Estimated by a model fitted to DFT

At the estimated r2SCAN+rVV10 level, Fd-3m ZnGa2O4(100) on F-43m CdS(100) shows a work of separation W_sep of 2.02 J/m². According to estimated r2SCAN+rVV10, a film of hexagonal HfB2(11-20) on cubic Ge(100) (remark: this method failed a lab check: work of separation) has a work of separation W_sep of 2.6 J/m². At the estimated r2SCAN+rVV10 level, a film of monoclinic Co2Al9(101) on trigonal Ta2C(0001) shows a work of separation W_sep of 4.5 J/m². At the estimated r2SCAN+rVV10 level, Cmc21 Ge2ON2(110) on P21/m HfSe3(001) shows a work of separation W_sep of 0.37 J/m². According to estimated r2SCAN+rVV10, a film of trigonal HfS2(0001) on cubic BeSe(111)A has a work of separation W_sep of 0.44 J/m². At the estimated r2SCAN+rVV10 level, a film of Cu3Au-type PaIr3(100) on monoclinic Ba2ZnO3(001) (remark: this method failed a lab check: work of separation) shows a work of separation W_sep of 1.95 J/m². At the estimated r2SCAN+rVV10 level, a film of hcp Os(0001) on cubic Ar(111) (remark: this method failed a lab check: work of separation) shows a work of separation W_sep of 0.17 J/m². At the estimated r2SCAN+rVV10 level, a film of tetragonal Y2BiO2(001) on rhombohedral Sb2Te3(0001) (remark: this method failed a lab check: work of separation) shows a work of separation W_sep of 2.09 J/m². At the estimated r2SCAN+rVV10 level, Pb(111) on Cu2O(111) (cuprite structure) (remark: this method failed a lab check: a work of adhesion's change between two substrates) shows a work of separation W_sep of 1.2 J/m². According to estimated r2SCAN+rVV10, a film of cubic LaSe(100) on hexagonal Li3P(0001) (remark: this method failed a lab check: work of separation) has a work of separation W_sep of 0.53 J/m². At the estimated r2SCAN+rVV10 level, a film of orthorhombic Cr3C2(001) on cubic AlAs(110) (remark: this method failed a lab check: work of separation) shows a work of separation W_sep of 2.92 J/m². At the estimated r2SCAN+rVV10 level, a film of MAX-phase Ti2GaN(0001) on L12 NbIr3(111) shows a work of separation W_sep of 5.71 J/m². According to estimated r2SCAN+rVV10, P63/mmc WS2(0001) on Pa-3 PtP2(110) has a work of separation W_sep of 0.3 J/m². According to estimated r2SCAN+rVV10, P63/mmc Tc(0001) on P63/mmc Mg(10-10) has a work of separation W_sep of 2.71 J/m². At the estimated r2SCAN+rVV10 level, P4/mmm TiAl(101) on P6/mmm ScB2(0001) shows a work of separation W_sep of 5.61 J/m². According to estimated r2SCAN+rVV10, a film of β-W(110) on rhombohedral RbHoS2(0001) (remark: this method failed a lab check: work of separation) has a work of separation W_sep of 0.43 J/m². According to estimated r2SCAN+rVV10, R-3m Ba3Nb2O8(0001) on Cmcm SnSe(010) has a work of separation W_sep of 0.35 J/m². According to estimated r2SCAN+rVV10, a film of bcc V(110) on brownmillerite-type Ca2Al2O5(010) (remark: this method failed a lab check: work of separation) has a work of separation W_sep of 2.56 J/m². According to estimated r2SCAN+rVV10, a film of hexagonal Be(0001) on hexagonal YB2(11-20) has a work of separation W_sep of 2.25 J/m². At the estimated r2SCAN+rVV10 level, a film of bcc Nb(110) on NiAs-type RhTe(10-10) shows a work of separation W_sep of 3.09 J/m². At the estimated r2SCAN+rVV10 level, I4/mmm SnF4(001) on I4/mmm Bi2O2Se(103) shows a work of separation W_sep of 0.35 J/m². At the estimated r2SCAN+rVV10 level, a film of hcp Os(10-10) on hexagonal GaN(10-10) (remark: this method failed a lab check: work of separation) shows a work of separation W_sep of 2.88 J/m². According to estimated r2SCAN+rVV10, Pnma NiSi(111) on P42/mnm SnO2(101) (remark: this method failed a lab check: work of separation) has a work of separation W_sep of 2.39 J/m². At the estimated r2SCAN+rVV10 level, a film of D03 Fe3Al(100) on L12 ScRh3(111) shows a work of separation W_sep of 4.19 J/m². According to estimated r2SCAN+rVV10, a film of fcc Rh(110) on zircon-type CaCrO4(100) (remark: this method failed a lab check: work of separation) has a work of separation W_sep of 1.28 J/m². According to estimated r2SCAN+rVV10, I41/amd Sn(110) on P213 RhSi(111) has a work of separation W_sep of 2.42 J/m². According to estimated r2SCAN+rVV10, a film of marcasite-type CuSe2(010) on δ-Ni2Si(001) has a work of separation W_sep of 2.11 J/m². According to estimated r2SCAN+rVV10, Mo(110)/β-YF3-structured YF3(001) (remark: this method failed a lab check: a work of adhesion's change between two substrates) has a work of separation W_sep of 0.88 J/m². According to estimated r2SCAN+rVV10, a film of hexagonal Ti(10-10) on tetragonal ScVO4(110) (remark: this method failed a lab check: work of separation) has a work of separation W_sep of 4.01 J/m². At the estimated r2SCAN+rVV10 level, a film of TiSi2-type RuAl2(101) on cubic Ar(100) shows a work of separation W_sep of 0.17 J/m². At the estimated r2SCAN+rVV10 level, a film of hexagonal Nb5N6(10-12) on triclinic HfZrO4(101) [baddeleyite (-101)] (remark: this method failed a lab check: work of separation) shows a work of separation W_sep of 2.49 J/m². At the estimated r2SCAN+rVV10 level, a film of cubic TaN(100) on tetragonal Cu2ZnSnSe4(001) (remark: this method failed a lab check: work of separation) shows a work of separation W_sep of 1.72 J/m².